crystal & theory & remark & modulus of elasticity [GPa] \\
\hline
amorphous Hf45La28Y22Al5 oxide & ML-r²SCAN+rVV10 & a learned potential made the glass & 114 \\
non-crystalline Hf–Ta–Al–Sr–O (10.6 at.% Hf, 9.9 at.% Ta, 7.4 at.% Al, 7.4 at.% Sr and 64.6 at.% O) & ML-r²SCAN+rVV10 & a learned potential made the glass & 101 \\
non-crystalline Si–Sr–Mg–Al–O–N (20.1 at.% Si, 10.7 at.% Sr, 7.1 at.% Mg, 6.7 at.% Al, 29.9 at.% O and 25.5 at.% N) & ML-r²SCAN+rVV10 & a learned potential made the glass & 114 \\
non-crystalline InTeS (atomic ratio In:Te:S = 11:65:24) & ML-r²SCAN+rVV10 & a learned potential made the glass & 21.7 \\
amorphous Ni25N64C7H4 at 2.951 g/cm³ & ML-r²SCAN+rVV10 & a learned potential made the glass & 274 \\
amorphous W58Cu37Hf5 & ML-r2SCAN & a learned potential made the glass; the modulus is about 15% above a fully relaxed glass's & 165 \\
a-LaTaInSi (atomic ratio La:Ta:In:Si = 37:19:11:33) & ML-r²SCAN+rVV10 & a learned potential made the glass & 70 \\
non-crystalline Ta–Al–Lu–Hf–O (14.4 at.% Ta, 9.7 at.% Al, 5.7 at.% Lu, 3.7 at.% Hf and 66.5 at.% O) & ML-r²SCAN+rVV10 & a learned potential made the glass & 114 \\
amorphous Y73Sr11B16 & ML-r2SCAN & a learned potential made the glass; the modulus is about 15% above a fully relaxed glass's & 35.0 \\
non-crystalline SnGeSi (atomic ratio Sn:Ge:Si = 11:28:61) & ML-r²SCAN+rVV10 & a learned potential made the glass & 90 \\
non-crystalline Si–B–O–N (21.2 at.% Si, 17.3 at.% B, 48 at.% O and 13.5 at.% N) & ML-r²SCAN+rVV10 & a learned potential made the glass & 67 \\
non-crystalline La–Al–Hf–O–N (25.3 at.% La, 13.7 at.% Al, 3.9 at.% Hf, 38.8 at.% O and 18.3 at.% N) & ML-r²SCAN+rVV10 & a learned potential made the glass & 92 \\
amorphous Ni79Si21 oxide & ML-r²SCAN+rVV10 & a learned potential made the glass & 96 \\
amorphous Ti77Sc19Sr4 oxide & ML-r²SCAN+rVV10 & a learned potential made the glass & 122 \\
non-crystalline SnGeSi (atomic ratio Sn:Ge:Si = 40:47:13) & ML-r²SCAN+rVV10 & a learned potential made the glass & 67 \\
amorphous P47In25Si21Zr7 oxide & ML-r²SCAN+rVV10 & a learned potential made the glass & 62 \\
non-crystalline SiAsTe (atomic ratio Si:As:Te = 13:20:67) & ML-r²SCAN+rVV10 & a learned potential made the glass & 18.1 \\
amorphous Zr44Cu51Y5 & ML-r2SCAN & a learned potential made the glass; the modulus is about 15% above a fully relaxed glass's & 74 \\
non-crystalline Ge–Nb–O (25.8 at.% Ge, 6.5 at.% Nb and 67.7 at.% O) & ML-r²SCAN+rVV10 & a learned potential made the glass & 46.3 \\
non-crystalline B–W–O–N (22 at.% B, 13.5 at.% W, 46.4 at.% O and 18.1 at.% N) & ML-r²SCAN+rVV10 & a learned potential made the glass & 64 \\
non-crystalline Ta–P–Si–O (12.2 at.% Ta, 8.9 at.% P, 8.6 at.% Si and 70.2 at.% O) & ML-r²SCAN+rVV10 & a learned potential made the glass & 69 \\
non-crystalline Hf–P–O (31.4 at.% Hf, 1.7 at.% P and 66.9 at.% O) & ML-r²SCAN+rVV10 & a learned potential made the glass & 144 \\
non-crystalline GaSeS (atomic ratio Ga:Se:S = 42:31:27) & ML-r²SCAN+rVV10 & a learned potential made the glass & 41.3 \\
amorphous Si54W43Al3 oxynitride with 15% N & ML-r²SCAN+rVV10 & a learned potential made the glass & 64 \\